Q: What does ML-r²SCAN give for GdB6 on an AlGaAs2 (001) substrate?
A: The γ_int is 0.66 J/m².

Q: What does ML-r²SCAN give for RhO2 on a GaSb (001) substrate?
A: The γ_int is -3.18 J/m².

Task: estimate the ML-r²SCAN result for PdGe on c-BN(110).
Answer: γ_int 3.90 J/m²

Q: What does ML-r²SCAN give for YAs on a BP (001) substrate?
A: The γ_int is 1.29 J/m².

Q: What does ML-r²SCAN give for In on a ZnSe (001) substrate?
A: The γ_int is -0.02 J/m².

Task: estimate the ML-r²SCAN result for CaSn3 on an InGaP2 (001) substrate.
Answer: γ_int -0.11 J/m²

Q: What does ML-r²SCAN give for Cr on ZnO(10-10)?
A: The γ_int is 1.54 J/m².

Task: estimate the ML-r²SCAN result for RuAl on an AlGaAs2 (110) substrate.
Answer: γ_int 1.03 J/m²

Q: What does ML-r²SCAN give for RhPb on a GaP (110) substrate?
A: The γ_int is 0.48 J/m².

Q: What does ML-r²SCAN give for LaIr5 on diamond(111)?
A: The γ_int is 3.09 J/m².

Task: estimate the ML-r²SCAN result for Y3Au2 on an InP (001) substrate.
Answer: γ_int -1.54 J/m²

Task: estimate the ML-r²SCAN result for ScAs on a Ge (111) substrate.
Answer: γ_int 0.66 J/m²